formula; space group; theory; hole mass [m_e]
Cs2Na4BiSb; P-6m2; ML-r2SCAN+rVV10; 1.39
BaCsF6; C2/c; ML-r2SCAN meta-GGA; 13.1